| Compound | Space group | Case | Method | Remark | Result |
|---|---|---|---|---|---|
| mercury cadmium selenide (HgCd7Se8) | F-43m, #216 | - | ML-r2SCAN and r2SCAN+rVV10 | - | static dielectric constant ε0 11.5 |
| CuAl on H-terminated diamond(111) | - | - | ML-r2SCAN with HSE06 band edges | this method failed a lab check | φBn 4.83 eV |
| lanthanum bismuth oxide (LaBiO4) | I41/a, #88 | (100) surface plane | ML-r²SCAN | - | E_vac − E_VBM 6.61 eV |
| (100)-oriented Cr2S3O10 surface | P21/c, #14 | - | ML-r2SCAN+rVV10 | - | E_vac − E_VBM 6.07 eV |
| Mg2Tl3InSn2O12 | P-1 | - | ML-r2SCAN+U | - | hole effective mass 4.2 m_e |
| Ra2AsO6H3 | P-62m, #189 | - | ML-HSE06 | - | estimated band-gap energy 5.28 eV |
| Au on AlN(0001) | - | - | ML-r²SCAN | - | interfacial energy 1.80 J m-2 |
| hexagonal TaS2 (0001) with a cubic FeNi3 (100) overlayer | - | - | ML-r2SCAN+rVV10 | this method failed a lab check | W_sep 2.42 J m-2 |
| amorphous Al52B48 oxide | - | - | ML-r2SCAN with HSE06's shift | a learned potential made the glass; this method failed a lab check | estimated optical band gap Eg from the Tauc plot 6.65 eV |
| melt-quenched amorphous Fe0.65Nb0.08Si0.2B0.07 | - | - | ML-r²SCAN | a learned potential made the glass; the modulus is about 15% above a fully relaxed glass's | tensile modulus 161 GPa |
| Fe3NiSn7SbAs4 | P4/mmm | - | ML-r2SCAN, quasi-harmonic to first order | - | r2SCAN-calculated average linear thermal expansivity at T = 300 K 14.3 ×10⁻⁶ K⁻¹ |
| Cu2VO6Eu | P-1, #2 | oxygen-site carbon | ML-HSE06 | further charges may be stable | acceptor level (0/-) above Ev 2.02 eV |
| glassy Ge0.08Se0.5S0.42 | - | - | ML-r2SCAN+rVV10 | a learned potential made the glass | gravimetric density 3.30 g/cm³ |
| barium tritelluride (BaTe3) | P-421m, #113 | tellurium-site nitrogen | ML-DD-RSH-CAM | further charges may be stable | acceptor level (0/-) above Ev 0.70 eV |
| Ca4Bi2O | I4/mmm | Cl on O's site, in the growth that favours it most | ML-r2SCAN+rVV10 with HSE06 band edges | further charges may be stable | formation energy for EF in the middle of the band gap 0.56 eV |
| interface between ZrPt3 and Ge (110) | - | - | ML-r²SCAN | - | interfacial energy 0.71 J m-2 |